Output of a DFT surrogate for materials that may not exist (not calculations):

Task: estimate the ML-HSE06 result for Ag3BO3 (P63/mmc).
Answer: predicted bandgap energy 1.57 eV

Q: What does ML-r²SCAN give for tetragonal silver cadmium indium sulfide AgCdInS₃ (I4̄2d) (remark: without LO-TO splitting)?
A: The ω_max(Γ) is 322 1/cm.

Task: estimate the ML-r2SCAN+rVV10 result for tetragonal scandium indium nitride ScInN (I4/mmm).
Answer: predicted bandgap energy 0.00 eV

Task: estimate the ML-r2SCAN+U on a learned potential's paths result for O migration by the vacancy mechanism in SrCa4O8 (R-3m) (charge: -2, path: the easiest).
Answer: activation barrier for hopping 1.12 eV

Q: What does ML-r²SCAN give for Al3Si on amorphous HfSiO4 (remark: a learned potential made the glass; this method failed a lab check)?
A: The gate electrode EWF is 3.93 eV.

Task: estimate the ML-r2SCAN+U result for the neutral point defect Va_Pb in orthorhombic rhodium lead oxide Rh₂PbO₄ (Pnma) (Pb-rich regime).
Answer: defect formation energy 2.46 eV

Task: estimate the ML-r2SCAN with hybrid band edges result for the B₀.₈Ca₀.₂O₁.₄/single-layer WSe₂ insulator-semiconductor interface (remark: a learned potential made the glass; this method failed a lab check).
Answer: CBO (B₀.₈Ca₀.₂O₁.₄ relative to WSe₂) 2.57 eV

Q: What does ML-r2SCAN+rVV10 with HSE06 band edges give for the point defect Bᵢ in monoclinic silver zinc indium selenide AgZnInSe₃ (Cm) (at the allowed chemical potentials that minimize its formation energy) (remark: further charges may be stable)?
A: The E_form (EF at midgap) is 3.20 eV.

Q: What does ML-r2SCAN+rVV10 give for triclinic C₈H₁₂I₂N₄Se₂ (P1̄)?
A: The formation energy is -0.05 eV atom⁻¹.

Task: estimate the ML-RPBE result for the (101) surface of tetragonal calcium yttrium carbide CaY₂C₆ (I4/mmm).
Answer: hydrogen adsorption energy calculated with the RPBE functional -0.11 eV

Task: estimate the ML-r2SCAN with HSE06 band edges result for a film of RhSn₂ on AlP(110) (remark: this method failed a lab check).
Answer: Ec − EF at the interface 0.88 eV

Task: estimate the ML-r2SCAN+rVV10 with HSE06 band edges result for Pb(001) on top of WO₃(010) (monoclinic tungsten trioxide type).
Answer: Ec − EF at the interface 0.08 eV

Task: estimate the ML-HSE06 on a learned potential's paths result for N diffusion via vacancies in orthorhombic BaN₂H₁₄B₂ (Pnc2) (ion charge: 1, path: the easiest).
Answer: activation barrier for hopping 0.92 eV

Task: estimate the ML-r2SCAN+rVV10 result for Hg3BeS4 (R-3m).
Answer: formation energy -0.31 eV atom⁻¹

Q: What does ML-r²SCAN give for RbReO4 (I41/a)?
A: The static dielectric constant κ is 4.95.

Task: estimate the ML-r²SCAN result for Be in Cu at 750 K.
Answer: grain boundary segregation free energy -0.40 eV